Values estimated by a neural network for known or invented materials (not first-principles results)

Formula; Symmetry; Functional; Electrical resistivity at 300 K [uOhm cm]
Au2TbGe; No. 225; ML-PBEsol + SOC; 35.8
Hf4GeB2N2; No. 187; ML-r²SCAN; 22.6
TbMnSc5; No. 123; ML-r²SCAN; 109
Ba7SrCaMg7Ni10; No. 44; ML-r²SCAN; 64
MgNbB4; No. 191; ML-r²SCAN; 12.4
Ba3Mg2Sc6Zn7Ga4; P-42m; ML-r²SCAN; 79
Ti2ReCu2; No. 166; ML-r²SCAN; 24.5
Cu3AgSn3; No. 44; ML-r²SCAN; 10.3
La8HfIn3Ge9Se; P4/nmm; ML-r²SCAN; 75
Ti2Mn7Al7; P-4m2; ML-r²SCAN; 70
Li2ErPt2Au; No. 123; ML-r²SCAN; 8.3
In3As2S; No. 164; ML-r²SCAN; 26.0
orthorhombic TaNi3; -; ML-r²SCAN; 21.5
TiNbMoGa; No. 99; ML-r²SCAN; 31.7
Hf15Ge4C5Se9; No. 6; ML-GGA-PBEsol; 31.2
LaV2NiPt9; I-4m2; ML-r²SCAN; 47
SrTa6As2P5; P42/n; ML-GGA-PBEsol; 76
CuSbSe; No. 198; ML-PBEsol + SOC; 49
Ga7ZrO4; No. 1; ML-r²SCAN; 44.4
CaLaAl3Ga3Si2; No. 71; ML-PBEsol + SOC; 24.4
Ba2Al2Si3; C2/m; ML-r²SCAN; 79
ZrHfSb2; No. 129; ML-PBEsol + SOC; 34.2
Pm8TlSnTe6; No. 65; ML-r²SCAN; 37.4
Ti3O4; P63/m; ML-r²SCAN; 55
Y2Cu3As4; P21/m; ML-GGA-PBEsol; 32.2
Au4Zn5; No. 149; ML-r²SCAN; 10.9
NbNiB; No. 62; ML-r²SCAN; 37.2
ZrNbGa4; No. 47; ML-PBEsol + SOC; 24.5
Sc2Hg4Zn; P4/mmm; ML-r²SCAN; 31.5
ZrScAl2P2; No. 225; ML-GGA-PBEsol; 21.6
Ca9Sc4Nb2Si9Pd3; No. 12; ML-r²SCAN; 151
CaBeAl6Ga6Te2; Pmmn; ML-GGA-PBEsol; 26.8